Machine-learning estimates, not calculations

Crystal & Theory & Remark & Result \\
\hline
hexagonal Co(0001)/cubic TiIr₃(110) & surrogate r2SCAN+rVV10 & - & work of separation (WoS) 4.24 J/m^2 \\
face-centered cubic Pt(111)/fluorite-type RaF₂(111) & surrogate r2SCAN+rVV10 & this method failed a lab check: work of separation & work of separation (WoS) 1.75 J/m^2 \\
F-43m ZnS(110) on Pnma LaRhO3(100) & surrogate r2SCAN+rVV10 & - & work of separation (WoS) 1.69 J/m^2 \\
α-Ti₃AlC₂(0001)/hexagonal SrAgP(0001) & surrogate r2SCAN+rVV10 & this method failed a lab check: work of separation & work of separation (WoS) 2.82 J/m^2 \\
Fd-3m LaRh2(111) on P213 PdGa(110) & surrogate r2SCAN+rVV10 & - & work of separation (WoS) 3.26 J/m^2 \\
MgCu2-type HfMo₂(110)/tetragonal ZrS(001) & surrogate r2SCAN+rVV10 & - & work of separation (WoS) 2.3 J/m^2 \\
CsCl-type HoRh(110)/hexagonal TaSi₂(0001) & surrogate r2SCAN+rVV10 & - & work of separation (WoS) 3.51 J/m^2 \\
fcc Cu(110)/tetragonal CuInS₂(103) & surrogate r2SCAN+rVV10 & this method failed a lab check: work of separation & work of separation (WoS) 1.9 J/m^2 \\
I41/amd YSi2(103) on Fm-3m Pb(100) & surrogate r2SCAN+rVV10 & - & work of separation (WoS) 0.89 J/m^2 \\
face-centered cubic Pt(111)/palmierite-type Sr₃V₂O₈(011̄2) & surrogate r2SCAN+rVV10 & this method failed a lab check: work of separation & work of separation (WoS) 0.94 J/m^2 \\
trigonal CaMg₂Sb₂(0001)/rhombohedral Tl₂O(0001) & surrogate r2SCAN+rVV10 & - & work of separation (WoS) 0.43 J/m^2 \\
Pm-3m ScRh3(100) on Fd-3m MgSc2S4(100) & surrogate r2SCAN+rVV10 & this method failed a lab check: work of separation & work of separation (WoS) 2.32 J/m^2 \\
body-centered cubic Nb(100)/tetragonal BaS₃(001) & surrogate r2SCAN+rVV10 & this method failed a lab check: work of separation & work of separation (WoS) 3.94 J/m^2 \\
hexagonal YGa₂(101̄1)/body-centered cubic Li(110) & surrogate r2SCAN+rVV10 & - & work of separation (WoS) 1.67 J/m^2 \\
CaTiO₃(001) with an Al(111) overlayer & surrogate r2SCAN+rVV10 & this method failed a lab check: a work of adhesion's change between two substrates & interfacial cleavage energy 1.12 J/m^2 \\
cubic LaZn(110)/B2 NdCd(111) & surrogate r2SCAN+rVV10 & - & work of separation (WoS) 1.81 J/m^2 \\